# Output of a DFT surrogate for materials that may not exist (not calculations)

When SrMg2VZn2Cu2 (I-4m2) is calculated with ML-r²SCAN, the reflectance at a wavelength of 633 nm is 60.7 %.
When Mo8PdHg5 (F-43m) is calculated with ML-r²SCAN, the reflectance at a wavelength of 633 nm is 59.0 %.
We ran ML-r²SCAN on LaRuAsF (P4/nmm) and found that its reflectance at a wavelength of 633 nm is 44.6 %.
When AuPd2Fe9Mg12 (I4/m) is calculated with ML-r²SCAN, the reflectance at a wavelength of 633 nm is 62.4 %.
When Au3Nb (Pmmn) is calculated with ML-r²SCAN, the reflectance at a wavelength of 633 nm is 53.7 %.
When Cr5Sn3Te8Mo4Se10 (Cmmm) is calculated with ML-r2SCAN+rVV10, the reflectance at a wavelength of 633 nm is 40.8 %.
When Ga2In3Sc3 (Cmcm) is calculated with ML-r²SCAN, the reflectance at a wavelength of 633 nm is 54.2 %.
We ran ML-r²SCAN on TaTi5N6 (C2/m) and found that its reflectance at a wavelength of 633 nm is 90.5 %.
We ran ML-r²SCAN on Rh7Ce2B3 (P6/mmm) and found that its reflectance at a wavelength of 633 nm is 60.3 %.
When Bi3Zn6Sr18O28 (Fm-3m) is calculated with ML-r²SCAN, the reflectance at a wavelength of 633 nm is 13.2 %.
We ran ML-r²SCAN on PtCa2Ge6 (Amm2) and found that its reflectance at a wavelength of 633 nm is 56.6 %.
When Ga3Pt4Y2Ge (P-4m2) is calculated with ML-r²SCAN, the reflectance at a wavelength of 633 nm is 59.2 %.